Rough figures, taken from calculations and perturbed at random.

With exchange and correlation described by approximate DFT-HSE06, the energy of segregation from the germanium interior to the interface for Be in place of Ge or Si at the interface of Ge on Si(001) (1.69×10¹⁴ per cm²) is 0.21 eV.
Turning to a substitutional Ge impurity (Ga or In site) at the In₀.₅Ga₀.₅As/InP(001) interface (1.43×10¹⁴/cm²), the approximate DFT-r2SCAN energy to transfer the dopant from the In₀.₅Ga₀.₅As interior to the interface amounts to 0.10 eV.
Property: energy to transfer the dopant from the In₀.₅Ga₀.₅P interior to the interface; system: N in place of P at the interface of In0.5Al0.5P on In0.5Ga0.5P(001) (1.55×10¹⁴ per cm²); approximate DFT-HSE06 value: -0.69 eV.
Our approximate DFT-HSE06 estimate of the energy of segregation from the silicon interior to the interface for an interstitial Cu atom at the Si₀.₅Ge₀.₅-on-Si(111) interface (1.95×10¹⁴/cm²) (remark: another sort of site lies lower; the alloy is an ordered stand-in) is 0.0 eV.
Going by approximate DFT-r2SCAN, the energy of segregation from the silicon interior to the interface for the Si₀.₇₅Ge₀.₂₅/Si(001) heterojunction with S on an interfacial Ge or Si site (0.84×10¹⁴/cm²) (remark: the alloy is an ordered stand-in) should be -0.09 eV.
Question: For a substitutional Mn impurity (Al or Ga site) at the Al₀.₂₅Ga₀.₇₅As/GaAs(001) interface (1.56×10¹⁴/cm²), what is the energy to transfer the dopant from the GaAs interior to the interface in approximate DFT-r2SCAN? Answer: about 0.03 eV.
If you need the energy to transfer the dopant from the In₀.₅Ga₀.₅As interior to the interface for the In₀.₅Al₀.₅As/In₀.₅Ga₀.₅As(001) heterostructure with an interfacial As atom replaced by S (1.44×10¹⁴/cm²), approximate DFT-HSE06 gives about 0.03 eV.
Result for an interstitial Na atom at the GaP-on-Si(001) interface (1.69×10¹⁴/cm²), approximate DFT-r2SCAN level, energy of segregation from the silicon interior to the interface: -0.1 eV.
Turning to an interstitial F atom at the Si₀.₇₅Ge₀.₂₅-on-Si(001) interface (1.69×10¹⁴/cm²) (remark: the alloy is an ordered stand-in), the approximate DFT-HSE06 energy of segregation from the silicon interior to the interface amounts to -0.04 eV.
